Within ML-r2SCAN meta-GGA, Cu₄Ga₂MgTi (P4/mmm, no. 123) is found to have a least unscreened plasma energy over polarisations of 4.2 eV.

Y13CSe4S4 (I41md) was studied in ML-r2SCAN meta-GGA, where its least unscreened plasma energy over polarisations equals 1.7 eV.

Au₃Ca₈CuGa₅ (Cmmm, no. 65) was studied in ML-r2SCAN meta-GGA, where its least unscreened plasma energy over polarisations equals 3.6 eV.

Al₅CuPd₆ (Immm, no. 71) was studied in ML-r2SCAN meta-GGA, where its least unscreened plasma energy over polarisations equals 6.9 eV.

Within ML-r2SCAN meta-GGA, LaIn2 (P6/mmm) is found to have a least unscreened plasma energy over polarisations of 3.6 eV.

Within ML-r2SCAN+rVV10, InMg₅Nb₃ (P6/mmm, no. 191) is found to have a least unscreened plasma energy over polarisations of 2.3 eV.

NiS₆Ta₂ (P3̄m1, no. 164) was studied in ML-r2SCAN+rVV10, where its least unscreened plasma energy over polarisations equals 0.2 eV.

Mg₂Mn₂Y₃ (C2/m, no. 12) was studied in ML-r2SCAN meta-GGA, where its least unscreened plasma energy over polarisations equals 1.9 eV.

Au₄InZn (C2/m, no. 12) was studied in ML-r2SCAN meta-GGA, where its least unscreened plasma energy over polarisations equals 7.2 eV.

Al₆CuNb₄Ni₁₁ (P3₁21, no. 152) was studied in ML-r2SCAN meta-GGA, where its least unscreened plasma energy over polarisations equals 1.7 eV.

Ca₉InZn₁₁Zr₆ (C2/m, no. 12) was studied in ML-r2SCAN meta-GGA, where its least unscreened plasma energy over polarisations equals 1.2 eV.

Ag₄SbSe₁₀Sn₃ (R3̄m, no. 166) was studied in ML-r2SCAN+rVV10, where its least unscreened plasma energy over polarisations equals 1.9 eV.

Hf₂Ir₅Ti (Pbam, no. 55) was studied in ML-r2SCAN meta-GGA, where its least unscreened plasma energy over polarisations equals 2.6 eV.

Within ML-r2SCAN meta-GGA, Y2ErCu6SnAu2 (P4/mmm) is found to have a least unscreened plasma energy over polarisations of 3.9 eV.

Within ML-r2SCAN meta-GGA, AgAlAuInTh (P4/nmm, no. 129) is found to have a least unscreened plasma energy over polarisations of 3.6 eV.

Within ML-r2SCAN meta-GGA, B₆Th₂Y (P6/mmm, no. 191) is found to have a least unscreened plasma energy over polarisations of 4.3 eV.

Ge₂Ta₆Y (P4/mmm, no. 123) was studied in ML-r2SCAN meta-GGA, where its least unscreened plasma energy over polarisations equals 2.7 eV.

Y3MgB4 (P4/mmm) was studied in ML-r2SCAN meta-GGA, where its least unscreened plasma energy over polarisations equals 2.7 eV.

Within ML-r2SCAN meta-GGA, Al₃AuCo₂Zr₃ (P6̄2m, no. 189) is found to have a least unscreened plasma energy over polarisations of 0.9 eV.

Al₃MgSc₂ (R3̄m, no. 166) was studied in ML-r2SCAN meta-GGA, where its least unscreened plasma energy over polarisations equals 3.8 eV.

AlCaGe₂Ru (I4̄m2, no. 119) was studied in ML-r2SCAN meta-GGA, where its least unscreened plasma energy over polarisations equals 3.3 eV.

Within ML-r2SCAN meta-GGA, Mg₂NiSn₂ (C2/m, no. 12) is found to have a least unscreened plasma energy over polarisations of 3.7 eV.

Within ML-r2SCAN meta-GGA, Y2V15Si12Au2Se (Pnma) is found to have a least unscreened plasma energy over polarisations of 1.3 eV.

Within ML-r2SCAN meta-GGA, BiIn₂Pt₉ (Imma, no. 74) is found to have a least unscreened plasma energy over polarisations of 2.4 eV.

CaMg₂Sn (P4/mmm, no. 123) was studied in ML-r2SCAN meta-GGA, where its least unscreened plasma energy over polarisations equals 3.7 eV.

CGe₇In₇La₂₈Y₉ (Cmm2, no. 35) was studied in ML-r2SCAN meta-GGA, where its least unscreened plasma energy over polarisations equals 1.1 eV.

Within ML-r2SCAN meta-GGA, EuIn₁₂Mg₃Ni₇Sn (Pnma, no. 62) is found to have a least unscreened plasma energy over polarisations of 2.4 eV.

AgCa₂Zn (Amm2, no. 38) was studied in ML-r2SCAN meta-GGA, where its least unscreened plasma energy over polarisations equals 3.9 eV.

TiZn₁₃ (C2/m, no. 12) was studied in ML-r2SCAN meta-GGA, where its least unscreened plasma energy over polarisations equals 3.7 eV.

Within ML-r2SCAN meta-GGA, Pd₂PtSe₂ (Ibam, no. 72) is found to have a least unscreened plasma energy over polarisations of 2.9 eV.

BaRh4Ga6 (Pnna) was studied in ML-r2SCAN meta-GGA, where its least unscreened plasma energy over polarisations equals 2.0 eV.

Ca2Zn10In2AgSn2 (I-42m) was studied in ML-r2SCAN meta-GGA, where its least unscreened plasma energy over polarisations equals 3.2 eV.